Read every value below as a machine-learned estimate of what the stated method would give, not as a calculation or measurement. Some random noise has been added.

This section concerns the defect in elemental silicon-I made by adding an extra Ta atom between lattice sites to a vacancy whose nearest neighbours include four Se (remark: all defects neutral), whose incremental interstitial binding energy in ML-predicted HSE06 hybrid DFT is 0.6 eV.
The predicted Eb (neutral pair from neutral constituents, > 0 is attractive) for Ta on Ge's site next to interstitial Hf in diamond-cubic Ge (Fd-3m), using ML-predicted HSE06 hybrid DFT, is 1.56 eV.
The predicted trapping energy (energy released when the neutral cluster binds one more neutral interstitial) for germanium (Ge) containing an extra Zn atom between lattice sites attached to the vacancy-dopant cluster MgV, using ML-predicted HSE06 hybrid DFT, is 3.19 eV.
For a complex of one vacancy and two As on adjoining lattice sites in diamond cubic Si (Fd-3m) (remark: all defects neutral), the total vacancy-dopant binding energy at the ML-predicted HSE06 hybrid DFT level of theory is about 3.8 eV.
For the binding energy (positive if they attract) (between neutral defects) of interstitial F next to interstitial F in diamond-cubic Ge (Fd-3m), ML-predicted HSE06 hybrid DFT yields about 1.05 eV.
We report the ML-predicted HSE06 hybrid DFT association energy for neutral pair from neutral constituents (positive = bound) for the Pd_Si-S_i complex in silicon as about 1.80 eV.
We consider the Sb-Al pair (Sb<sub>Si</sub>–Al<sub>Si</sub>) in zinc blende Si<sub>0.5</sub>Ge<sub>0.5</sub> (F-43m, No. 216, atomically ordered alloy), for which the ML-predicted HSE06 hybrid DFT E<sub>b</sub> (neutral defects, positive = bound) is 1.78 eV.
For a pair made of Cd at a substitutional site and Sb at a substitutional site (CdSi–SbSi) in diamond cubic Si (Fd-3m), the ML-predicted HSE06 hybrid DFT binding energy of the complex (positive = bound) for neutral pair from neutral constituents is about 1.3 eV.
For reference, the ML-predicted HSE06 hybrid DFT capture energy (drop in energy on adding one neutral interstitial to the neutral cluster) for the vacancy-centred S2V cluster in diamond-cubic Ge (Fd-3m) after capturing the Co interstitial is about 3.1 eV.
The table lists the ML-predicted HSE06 hybrid DFT interstitial-to-cluster binding energy for an interstitial Cr atom held at a single SeV defect in Si-I (remark: all defects neutral) as about 2.61 eV.
With the ML-predicted HSE06 hybrid DFT functional, the overall cluster binding energy (all species neutral, positive when more stable than the fully separated parts) for the vacancy-dopant cluster SBi2V in silicon (Si) works out to about 6.6 eV.
